{"formula": "rhombohedral Sc2Al4AsSn", "sg": "R-3m", "xc": "ML-DFT (r2SCAN)", "elastic constant (C13) [GPa]": 48}
{"formula": "monoclinic Y6Ga17Ag2Ge3Ir14", "sg": "Cm", "xc": "ML-DFT (r2SCAN)", "elastic constant (C13) [GPa]": 110}
{"formula": "triclinic Sr6Ca2Nb3In4PO24", "sg": "P1", "xc": "ML-DFT (r2SCAN)", "elastic constant (C13) [GPa]": 101}
{"formula": "monoclinic Hf6Sc8NiPt3", "sg": "C2/m", "xc": "ML-DFT (r2SCAN)", "elastic constant (C13) [GPa]": 70}
{"formula": "rhombohedral Sr4Zn4Ga4BiAu2", "sg": "R-3m", "xc": "ML-DFT (r2SCAN)", "elastic constant (C13) [GPa]": 30}
{"formula": "PdTiAu", "sg": "P4/nmm", "xc": "ML-DFT (r2SCAN)", "elastic constant (C13) [GPa]": 130}
{"formula": "rhombohedral ordered Ir2As0.8P0.2", "sg": "R-3m", "xc": "ML-DFT (r2SCAN)", "elastic constant (C13) [GPa]": 177}
{"formula": "orthorhombic MgCuAl3", "sg": "Pmma", "xc": "ML-r2SCAN+rVV10", "elastic constant (C13) [GPa]": 54}
{"formula": "monoclinic Ni2Cu2Zn", "sg": "C2/m", "xc": "ML-DFT (r2SCAN)", "elastic constant (C13) [GPa]": 116}
{"formula": "NaLi3Ni2Ge2O8", "sg": "P1", "xc": "ML-r2SCAN+U and HSE06", "elastic constant (C13) [GPa]": 62}
{"formula": "hexagonal La2RhSn2", "sg": "P6_3/mmc", "xc": "ML-r2SCAN+rVV10", "elastic constant (C13) [GPa]": 46}
{"formula": "hexagonal YbPrNi2SnPb", "sg": "P-62m", "xc": "ML-DFT (r2SCAN)", "elastic constant (C13) [GPa]": 59}